According to ML-r²SCAN with hybrid band edges, the a-Ta0.6Ba0.4O1.9/1L-MoS2 insulator-semiconductor interface (remark: a learned potential made the glass; this method failed a lab check) has an electron injection barrier of 2.86 eV.
According to ML-r²SCAN with hybrid band edges, the a-La0.8Sc0.2O1.5/InGaAs2 insulator-semiconductor interface (remark: a learned potential made the glass; this method failed a lab check) has an electron injection barrier of 2.79 eV.
At the ML-r²SCAN with hybrid band edges level, the a-AlO1.09N0.27/Ge7Sn insulator-semiconductor interface (remark: a learned potential made the glass; this method failed a lab check) shows an electron injection barrier of 2.81 eV.
According to ML-r²SCAN with hybrid band edges, amorphous Hf0.6Be0.4O1.6 on GaN (remark: a learned potential made the glass; this method failed a lab check) has an electron injection barrier of 2.15 eV.
At the ML-r²SCAN with hybrid band edges level, the a-Hf0.7Y0.3O1.59N0.18/GaN insulator-semiconductor interface (remark: a learned potential made the glass; this method failed a lab check) shows an electron injection barrier of 1.55 eV.
At the ML-r²SCAN with hybrid band edges level, the a-Ba0.8Sm0.2O1.1/4H-SiC insulator-semiconductor interface (remark: a learned potential made the glass; this method failed a lab check; 4f levels left out) shows an electron injection barrier of -0.49 eV.
At the ML-r²SCAN with hybrid band edges level, the a-B0.7Sm0.3N1.65/4H-SiC insulator-semiconductor interface (remark: a learned potential made the glass; this method failed a lab check; 4f levels left out) shows an electron injection barrier of 0.47 eV.
According to ML-r²SCAN with hybrid band edges, the a-Ga0.6Zr0.4O1.46N0.16/GaN insulator-semiconductor interface (remark: a learned potential made the glass; this method failed a lab check) has an electron injection barrier of 1.07 eV.
At the ML-r²SCAN with hybrid band edges level, the a-Ta0.5Sc0.5O1.71N0.19/4H-SiC insulator-semiconductor interface (remark: a learned potential made the glass; this method failed a lab check) shows an electron injection barrier of 0.17 eV.
At the ML-r²SCAN with hybrid band edges level, amorphous P0.7Al0.3O2.2 on InGaSb2 (remark: a learned potential made the glass; this method failed a lab check) shows an electron injection barrier of 4.70 eV.
At the ML-r²SCAN with hybrid band edges level, amorphous Hf2Tb2O7 on 4H-SiC (remark: a learned potential made the glass; this method failed a lab check; 4f levels left out) shows an electron injection barrier of 0.43 eV.
At the ML-r²SCAN with hybrid band edges level, the a-LuPO4/GaN insulator-semiconductor interface (remark: a learned potential made the glass; this method failed a lab check) shows an electron injection barrier of 3.55 eV.
According to ML-r²SCAN with hybrid band edges, the a-Ti0.8La0.2O1.63P0.18/4H-SiC insulator-semiconductor interface (remark: a learned potential made the glass; this method failed a lab check) has an electron injection barrier of -0.13 eV.
According to ML-r²SCAN with hybrid band edges, the a-DyInO3/1L-MoTe2 insulator-semiconductor interface (remark: a learned potential made the glass; this method failed a lab check; 4f levels left out) has an electron injection barrier of 0.80 eV.
According to ML-r²SCAN with hybrid band edges, the a-GeMgO3/1L-MoTe2 insulator-semiconductor interface (remark: a learned potential made the glass; this method failed a lab check) has an electron injection barrier of 0.99 eV.
According to ML-r²SCAN with hybrid band edges, the a-SnO1.45N0.36/1L-MoS2 insulator-semiconductor interface (remark: a learned potential made the glass; this method failed a lab check) has an electron injection barrier of -0.56 eV.